In place of calculations or measurements, all entries below give a machine-learned model's estimate of what the named method would yield. Some random noise has been added.

The ML-estimated DFT-r2SCAN data give the segregation energy (final minus initial energy as the dopant leaves the semiconductor interior for the best interface site) for a single Au interstitial at the plane of contact between NiGe and Si(111) (remark: an idealized interface) as -1.8 eV.
Note on an extra Hf atom between lattice sites at the buried interface of HfIr3-covered Si(111) (remark: an idealized interface): best-site segregation energy (interface minus semiconductor interior) with ML-estimated DFT-r2SCAN is -2.5 eV.
For a system consisting of a Hf_{i}-Nb_{i} pair in 2H-WSe2, the ML-estimated DFT-HSE06 binding energy (positive if they attract) (between neutral defects) is 1.02 eV.
For the pairing energy for neutral defects (positive = bound) of Au on In's site next to W on In's site in bixbyite In2O3 (Ia-3), ML-estimated DFT-HSE06 yields 0.31 eV.
In this work, the relaxed separation energy per unit area for Sn(100)/SnO2(101) with Si at 0.17 monolayer coverage between film and substrate (remark: this method failed a lab check: a work of adhesion's change between two substrates) at the ML-estimated r²SCAN+rVV10 level is 0.6 J/m2.
Density functional theory with ML-estimated DFT-HSE06 puts the binding energy of the added interstitial for diamond cubic elemental silicon containing one N atom in an interstitial position attached to a complex of one vacancy and four Se on adjoining lattice sites (remark: all defects neutral) at 0.0 eV.
